Estimated by a model fitted to DFT

Cmcm FeAl6 (100) on P6/mmm TaB2 (10-11) by ML-predicted r2SCAN+rVV10 → work of separation 2.48 J/m²
Cmcm CaTi2O4 (001) on P63/mmc TaS2 (0001) by ML-predicted r2SCAN+rVV10 → work of separation 2.24 J/m²
Fm-3m RbI (110) on P63mc GaN (11-20) by ML-predicted r2SCAN+rVV10 → work of separation 0.36 J/m²
Pnma CuSbS2 (001) on Fm-3m NiO (100) by ML-predicted r2SCAN+rVV10 → work of separation 0.77 J/m²
Sr (001)/cuprite-structured Cu2O (111) by ML-predicted r2SCAN+rVV10 (remark: this method failed a lab check: a work of adhesion's change between two substrates) → work of separation 2.21 J/m²
P63/mmc Be (10-11) on P4/nmm BaZrN2 (001) by ML-predicted r2SCAN+rVV10 (remark: this method failed a lab check: work of separation) → work of separation 1.01 J/m²
P63/mmc Dy(10-10) on Pnma Ru2Si(100) by ML-predicted r2SCAN+rVV10 → work of separation 4.31 J/m²
P4/mbm V3B2 (110) on Im-3m V (110) by ML-predicted r2SCAN+rVV10 → work of separation 7.49 J/m²
Fm-3m Pd(100) on F-43m ZnTe(110) by ML-predicted r2SCAN+rVV10 (remark: this method failed a lab check: work of separation) → work of separation 2.01 J/m²
Fm-3m NaH (100) on P63mc AlN (10-10) by ML-predicted r2SCAN+rVV10 → work of separation 0.97 J/m²
C2/m TaTe2(20-1) on I4/mcm Ta5Ge3(110) by ML-predicted r2SCAN+rVV10 → work of separation 1.71 J/m²
P4/nmm LaOF (101) on P42/nmc HfO2 (101) by ML-predicted r2SCAN+rVV10 → work of separation 1.26 J/m²
P-43n Ag3PO4 (110) on Fm-3m PbS (110) by ML-predicted r2SCAN+rVV10 → work of separation 1.03 J/m²
Cd(0001) on HfGeO4(001) (scheelite structure) by ML-predicted r2SCAN+rVV10 (remark: this method failed a lab check: a work of adhesion's change between two substrates) → work of separation 0.5 J/m²
Ibam SiSe2 (010) on Imma Zn2SnO4 (001) [spinel (100)] by ML-predicted r2SCAN+rVV10 → work of separation 0.43 J/m²
I-43d Cu15Si4 (110) on Pm-3m CoGa (110) by ML-predicted r2SCAN+rVV10 → work of separation 3.01 J/m²
Fm-3m Rh (100) on I4/mcm TiSb2 (112) by ML-predicted r2SCAN+rVV10 → work of separation 3.66 J/m²
Fm-3m Al(111) on R-3 CrCl3(0001) by ML-predicted r2SCAN+rVV10 (remark: this method failed a lab check: work of separation) → work of separation 0.26 J/m²
Pm-3m SrHg(100) on P-6m2 NbN(10-12) by ML-predicted r2SCAN+rVV10 → work of separation 2.25 J/m²
Pm-3m Ti3InN (100) on P-421m BaTe3 (001) by ML-predicted r2SCAN+rVV10 (remark: this method failed a lab check: work of separation) → work of separation 2.41 J/m²
Fm-3m PtSn2 (110) on Pm-3n Nb3Ge (110) by ML-predicted r2SCAN+rVV10 → work of separation 2.82 J/m²
Pm-3m TiIr3 (111) on R-3c TeO3 (0001) by ML-predicted r2SCAN+rVV10 (remark: this method failed a lab check: work of separation) → work of separation 4.72 J/m²
Fd-3m LaRh2 (111) on P6322 Ni3N (0001) by ML-predicted r2SCAN+rVV10 → work of separation 3.39 J/m²
Pm-3m NdZn (110) on R-3m SnSb2Te4 (0001) by ML-predicted r2SCAN+rVV10 (remark: this method failed a lab check: work of separation) → work of separation 1.59 J/m²